However they are worded, all statements below give machine-learned estimates of the named method's results, not calculations or measurements. Some random noise has been added.

Entry for Ge on a host lattice site at the interface between Ta2AlC (MAX phase) and Si(001) (remark: an idealized interface): estimated r2SCAN segregation energy (energy change on moving the dopant from inside the semiconductor to its most stable interface site) = 0.35 eV.
Our estimated r2SCAN estimate of the bulk-to-interface transfer energy (dopant energy at the best interface site minus that in the semiconductor) for the Au interstitial in the interfacial region of VCoSi/Si(111) (remark: an idealized interface) is -2.23 eV.
Result for the Na_i defect at the interface of Y on Si(110) (remark: an idealized interface), estimated r2SCAN level, segregation energy (final minus initial energy as the dopant leaves the semiconductor interior for the best interface site): -2.50 eV.
System: an interstitial Co atom at the amorphous Ta0.9Nb0.1O2.5/Si(001) interface (remark: an idealized interface; a learned potential made the glass); functional: estimated r2SCAN; energy of segregation (dopant at the optimal interface site minus dopant in the semiconductor): -0.31 eV.
If you need the segregation energy (final minus initial energy as the dopant leaves the semiconductor interior for the best interface site) for a substitutional C atom at the junction of Mg (hcp) and Ge(001) (remark: an idealized interface), estimated r2SCAN gives -0.44 eV.
Applied to an interstitial W atom at the TiSi2/Ge(110) interface (remark: an idealized interface), estimated r2SCAN gives the interface segregation energy (lowest-energy interface site minus semiconductor bulk site) as -3.7 eV.
The value we adopt for the estimated r2SCAN segregation energy of Te occupying one Si site located at the Si(001)/amorphous Y2O3 boundary (remark: an idealized interface; a learned potential made the glass) is -0.26 eV.
System: substitutional Mg on the Si site at the Si(001) face beneath a layer of amorphous Nb2O5 (remark: an idealized interface; a learned potential made the glass); functional: estimated r2SCAN; segregation energy (dopant energy at the best interface site minus that inside the semiconductor): -2.5 eV.
The estimated r2SCAN functional places the segregation energy (dopant energy at the best interface site minus that inside the semiconductor) for substitutional C on the Si site at the plane of contact between Cu and SiGe(110) (remark: an idealized interface) at -1.03 eV.
For B occupying one Si site where Nb3Ge meets Si(001) (remark: an idealized interface), the segregation energy at the estimated r2SCAN level of theory is about -0.7 eV.
Within the estimated r2SCAN approximation, the segregation energy (best interface site versus semiconductor bulk, negative values favour pile-up) for the Mg_Si substitutional defect at the Si(111) face beneath a layer of Bi (arsenic type) (remark: an idealized interface) takes the value about -1.7 eV.
